# ML estimates for real and hypothetical materials

potassium-germanium-tellurium glass (6 at.% K, 55 at.% Ge and 39 at.% Te)
functional: ML-r²SCAN
remark: a learned potential made the glass
total dielectric constant (electronic + ionic): 28.0

Ca3Tm4Al2Ge6 (space group P63/mmc)
functional: ML-r²SCAN
remark: without LO-TO splitting
ω_max(Γ): 344 cm^-1

Sr3MgAs2O9 (space group P63/mmc), point defect V_O
functional: ML-r2SCAN with HSE06 band edges
remark: further charges may be stable
ε(+/0) − E_v: 2.25 eV

YWN3 (space group Pnma)
functional: ML-r²SCAN
estimated E_g: 1.78 eV

Ca3Sc2(SeO3)6 (space group P-3m1)
functional: ML-r2SCAN+U, with HSE06's ε∞
static ε_r: 9.0

C24H18N4 (space group P-1)
functional: ML-r2SCAN+rVV10
bulk modulus: 12.6 GPa

TbTiNbN4 (space group Pnma)
functional: ML-r²SCAN
enthalpy of formation: -1.54 eV per atom

Sc4Ta2VHg2S15 (space group Immm), (111) surface
functional: ML-r2SCAN+rVV10
specific surface energy: 0.48 J/m²